Surrogate-model predictions

{"formula": "ErMg (100) (Pm-3m) on top of ZrTe5 (010) (Cmcm)", "xc": "ML-predicted r2SCAN+rVV10", "work of separation (WoS) [J/m²]": 2.29}
{"formula": "ScSb (100) (Fm-3m) on top of Ni3Si (111) (Pm-3m)", "xc": "ML-predicted r2SCAN+rVV10", "work of separation (WoS) [J/m²]": 2.28}
{"formula": "Nb5Si3 (110) (I4/mcm) on top of ThRh3 (110) (Pm-3m)", "xc": "ML-predicted r2SCAN+rVV10", "work of separation (WoS) [J/m²]": 5.01}
{"formula": "ZnS (110) (F-43m) on top of SrBi2Ta2O9 (100) (Cmc21)", "xc": "ML-predicted r2SCAN+rVV10", "work of separation (WoS) [J/m²]": 0.64}
{"formula": "P2/c ScNbO4(110) on I4/mmm KrF2(101)", "xc": "ML-predicted r2SCAN+rVV10", "work of separation (WoS) [J/m²]": 0.72}
{"formula": "Be (0001) on B-terminated TiB2 (0001) (aluminium diboride structure)", "xc": "ML-predicted r2SCAN+rVV10", "remark": "this method has passed no lab check, and failed one on pairs that react", "interfacial cleavage energy [J/m²]": 3.98}
{"formula": "I4/m Ti4O5(101) on Cmcm Ta3N5(001)", "xc": "ML-predicted r2SCAN+rVV10", "remark": "this method failed a lab check: work of separation", "work of separation (WoS) [J/m²]": 3.19}
{"formula": "PbS (100) (Fm-3m) on top of GaN (110) (F-43m)", "xc": "ML-predicted r2SCAN+rVV10", "work of separation (WoS) [J/m²]": 0.8}